# Machine-learning estimates (not first-principles results)

When ordered NaInTe0.5Se0.75S0.75 (P-1) is calculated with ML-r2SCAN+rVV10, the effective mass of electrons is 0.3 mₑ.
When NaSrMg (Imma) is calculated with ML-r2SCAN, the intrinsic resistivity at 300 K is 21 μΩ-cm.
We ran ML-r2SCAN on a ScZr2Ru3(0001) slab (P-3m1) and found that its workfunction is 3.4 eV.
We ran ML-r2SCAN on V4Ru14Pt2C5 (Pm) and found that its E_form is -0.2 eV per atom.
When Sr3Al2TeAs4 (P-1) is calculated with ML-r2SCAN+rVV10, the effective mass of electrons is 0.5 mₑ.
We ran ML-HSE06+D3 on KAlTe2 (I-42d) and found that its estimated E_g is 2.9 eV.
We ran ML-r2SCAN on the (001) surface of Ba2PdGa (P21/m) and found that its surface energy per unit area is 0.3 J m-2.
We ran ML-r2SCAN+U on Mg30SeFeO32 (Pmmm) (temperature: 300 K) and found that its phonon thermal conductivity of the isotopically pure crystal is 22 W/(m·K).
We ran ML-HSE06+SOC on the interface of InxGa1−xP (x = 0.25) with GaAs1−xSbx (x = 0.1875), (110) orientation, at the in-plane lattice constant of GaAs (remark: this method failed a lab check) and found that its VBM of In0.25Ga0.75P relative to GaAs0.8125Sb0.1875 is -0.7 eV.
When Se_{Cd} in CaCdSe2 (P3m1) is calculated with ML-r2SCAN+rVV10 with HSE06 band edges (remark: further charges may be stable), the (+/0) donor level above the valence band is 0.6 eV.
We ran ML-r2SCAN on Co3In (Pm-3m) and found that its E_form is 0.2 eV per atom.
We ran ML-r2SCAN+rVV10 with HSE06 band edges on hexagonal Zr(0001)/rhombohedral Ca2Pt3O8(0001) (remark: this method failed a lab check) and found that its electron barrier height is 1.2 eV.
We ran ML-r2SCAN on Fe2Be (I4/mcm) and found that its shear modulus of elasticity is 95 GPa.
We ran ML-HSE06 on CaSmGaO4 (Cmc21) and found that its E_form is -2.9 eV per atom.
When SrAgSb (P63/mmc) is calculated with ML-r2SCAN (remark: without LO-TO splitting), the highest Γ-point phonon frequency is 157 cm^-1.
We ran ML-r2SCAN+rVV10 with HSE06 band edges on v_{Be} in Be3Te2O (Cc) (at the allowed chemical potentials that minimize its formation energy) (remark: further charges may be stable) and found that its formation energy for E_F in the middle of the band gap is 0.8 eV.
When HoW2C3 (P-3m1) is calculated with ML-r2SCAN, the B_0 is 290 GPa.
We ran ML-r2SCAN on BeLu2S4 (Pnma) and found that its hole effective mass m_p* is 0.8 mₑ.
We ran ML-r2SCAN with HSE06 band edges on a ScPd2Ga/AlSb(110) stack (remark: this method failed a lab check) and found that its electron barrier height is 0.8 eV.
We ran an ML model of the study of adsorption in HSE06+D4 (starting from r2SCAN's structures) on a MgSe(100) slab (F-43m) and found that its energy change on hydrogen adsorption using the HSE06 hybrid functional with Grimme's D4 dispersion is 1.8 eV.
When Mg23.7Si19.4O45.5N11.4 glass is calculated with ML-r2SCAN (remark: a learned potential made the glass), the estimated gap with tail states is 3.3 eV.
When In0.625Ga0.375As/In0.125Ga0.875As on GaAs(001) is calculated with ML-HSE06+SOC (remark: this method failed a lab check), the VBM of In0.625Ga0.375As relative to In0.125Ga0.875As is 0.2 eV.
We ran ML-r2SCAN+rVV10 on the (10-17) surface of B2Te2S (R-3m) (from the bulk band edges) and found that its ionization energy is 5.1 eV.
When Sr3Al3Ge2SbO14 (P321) is calculated with ML-PBEsol, the shear modulus of elasticity is 48 GPa.
When La2Nb3Ge4 (Pnma) is calculated with ML-r2SCAN, the shear modulus of elasticity is 72 GPa.
We ran ML-r2SCAN+rVV10 on amorphous As38Ge40Te22 (remark: a learned potential made the glass) and found that its Young's modulus is 37 GPa.
We ran ML-PBEsol on Ti4PuC4 (R3m) and found that its shear modulus of elasticity is 108 GPa.
We ran ML-HSE06 on KTl4AuBr8 (Pmma) and found that its high-frequency relative permittivity is 4.6.
When Y3Al3C2O5 (F-43m) is calculated with ML-HSE06, the high-frequency relative permittivity is 5.1.
We ran ML-r2SCAN on Ti2Sn3O10 (Cmmm) and found that its static relative permittivity is 43.
We ran ML-r2SCAN with HSE06's shift on Mg-doped SiO2 glass (12 cation % Mg) (remark: a learned potential made the glass; this method failed a lab check) and found that its estimated band gap energy by the Tauc method is 7.1 eV.
When Cu3SnSe2S2 (C2) is calculated with ML-r2SCAN, the E_form is -0.4 eV per atom.